Values estimated by a neural network for materials that may not exist (not first-principles results).

ML-r2SCAN with HSE06 band edges run on NpY2Na2S6 (C2/m), Cl_S, at the allowed chemical potentials that minimize its formation energy (remark: further charges may be stable) finished: formation energy with the Fermi level at midgap = 0.15 eV
ML-r2SCAN with HSE06 band edges run on In2Cu2SeS3 (C2), vanadium substitutional on Cu, at the allowed chemical potentials that minimize its formation energy (remark: further charges may be stable) finished: formation energy with the Fermi level at midgap = 1.09 eV
ML-r2SCAN+rVV10 with HSE06 band edges run on InAsS4 (I-4), Au_In, at the allowed chemical potentials that minimize its formation energy (remark: further charges may be stable) finished: formation energy with the Fermi level at midgap = 0.94 eV
ML-r2SCAN with HSE06 band edges run on LaZn4SbMoO7 (P4/nmm), V_O, at the allowed chemical potentials that minimize its formation energy (remark: further charges may be stable) finished: formation energy with the Fermi level at midgap = 1.27 eV
ML-r2SCAN with HSE06 band edges run on BeLa3SbS7 (P63), V_S, at the allowed chemical potentials that minimize its formation energy (remark: further charges may be stable) finished: formation energy with the Fermi level at midgap = 1.48 eV
an ML model of the study of a defect (r2SCAN, against HSE06's band edges) run on FeLa2Te4 (P21), V_Te (remark: further charges may be stable) finished: defect formation energy E_f (EF at midgap, most favorable chemical potentials) = 2.16 eV
ML-r2SCAN+rVV10 with HSE06 band edges run on AlCdCuTe3 (Cm), Mg_Al, at the allowed chemical potentials that minimize its formation energy (remark: further charges may be stable) finished: formation energy with the Fermi level at midgap = -0.18 eV
ML-r2SCAN+rVV10 with HSE06 band edges run on Ag3TaS4 (P-43m), Ni on Ta's site, in the growth that favours it most (remark: further charges may be stable) finished: formation energy with the Fermi level at midgap = 2.41 eV
ML-r2SCAN with HSE06 band edges run on TiSn7O16 (R-3), O on Sn's site, in the growth that favours it most (remark: further charges may be stable) finished: formation energy with the Fermi level at midgap = 7.45 eV
ML-r2SCAN with HSE06 band edges run on Pt2Ba5O9 (P321), F_O, at the allowed chemical potentials that minimize its formation energy (remark: further charges may be stable) finished: formation energy with the Fermi level at midgap = 1.46 eV
an ML model of the study of a defect (r2SCAN, against HSE06's band edges) run on PS (Pbcn), interstitial Ni (remark: further charges may be stable) finished: defect formation energy E_f (EF at midgap, most favorable chemical potentials) = 1.43 eV
ML-r2SCAN with HSE06 band edges run on HgCu2GeS4 (Pmn21), Zn_Cu, at the allowed chemical potentials that minimize its formation energy (remark: further charges may be stable) finished: formation energy with the Fermi level at midgap = 0.37 eV
ML-r2SCAN+rVV10 with HSE06 band edges run on RuBi24Sb7S48 (P1), Pt_Bi, at the allowed chemical potentials that minimize its formation energy (remark: further charges may be stable) finished: formation energy with the Fermi level at midgap = 1.34 eV
ML-r2SCAN with HSE06 band edges run on Ga2Ca3N4 (C2/c), V_N, at the allowed chemical potentials that minimize its formation energy (remark: further charges may be stable) finished: formation energy with the Fermi level at midgap = 1.55 eV
an ML model of the study of a defect (r2SCAN, against HSE06's band edges) run on AlInCu2SeS3 (P1), Mn_In (remark: further charges may be stable) finished: defect formation energy E_f (EF at midgap, most favorable chemical potentials) = 0.00 eV
ML-r2SCAN+rVV10 with HSE06 band edges run on VCu2KSe4 (Ama2), Vac_V, at the allowed chemical potentials that minimize its formation energy (remark: further charges may be stable) finished: formation energy with the Fermi level at midgap = 1.37 eV